formula, theory, remark, unrelaxed work of separation [J/m²]
"a-Al2O3–BaCd interface, interfacial oxygen 4.5 nm⁻²", ML-r2SCAN, a learned potential made the glass, 2.36